A fitted model's guesses for real and hypothetical materials (not simulated directly).

ML-RPBE run on tetragonal Zr₄AgAu (100) surface [No. 123] finished: ΔE_H (RPBE) = -0.77 eV
an ML model of the study of adsorption in HSE06+D4 (starting from r²SCAN's structures) run on hexagonal MgS (112̄0) surface [No. 186] finished: O* adsorption energy ΔE_ads (hybrid DFT, HSE06+D4) = 1.49 eV
ML-r2SCAN run on Ir3Sn [Cmcm], (010) surface finished: ΔE_C* (r2SCAN) = 2.41 eV
ML-RPBE run on Mn2GeC [P63/mmc], (10-10) surface finished: ΔE_H (RPBE) = -0.01 eV
ML-r2SCAN run on tetragonal MgHf₂Zr₃ (110) surface [No. 123] finished: *H₂O adsorption energy ΔE from r2SCAN = -1.04 eV
an ML model of the study of adsorption in HSE06+D4 (starting from r²SCAN+rVV10's structures) run on rhombohedral Sr₃Ni₃Zn₄ (0001) surface [No. 160] finished: S* adsorption energy ΔE_ads (hybrid DFT, HSE06+D4) = -2.80 eV
ML-r2SCAN run on monoclinic Hf₅Pd₃ (110) surface [No. 12] finished: ΔE_O* (r2SCAN) = -3.47 eV
ML-RPBE run on cubic CuAl (110) surface [No. 221] finished: ΔE_H (RPBE) = 0.09 eV
ML-r2SCAN run on cubic Sr₄NiRh₃O₁₂ (100) surface [No. 229] finished: *HCOO adsorption energy ΔE from r2SCAN = -1.72 eV
ML-RPBE run on rhombohedral N₂Pt₃ (0001) surface [No. 166] finished: ΔE_H (RPBE) = -0.44 eV
ML-RPBE run on orthorhombic TaSSi (150) surface [No. 63] finished: ΔE_H (RPBE) = 0.02 eV
ML-RPBE run on tetragonal SrAl₂Si₂ (001) surface [No. 139] finished: ΔE_H (RPBE) = 0.19 eV
ML-RPBE run on Ca2Ag2V [P4/mbm], (201) surface finished: ΔE_H (RPBE) = -0.55 eV
ML-RPBE run on Ba9Zn9NiAg2O26 [I-4m2], (001) surface finished: ΔE_Cl (RPBE) = -0.19 eV
ML-RPBE run on orthorhombic CdSbAs (110) surface [No. 33] finished: ΔE_H (RPBE) = 0.58 eV
ML-RPBE run on trigonal SrY₅Ir₉Os₃Ru₆ (112̄0) surface [No. 143] finished: ΔE_H (RPBE) = -0.78 eV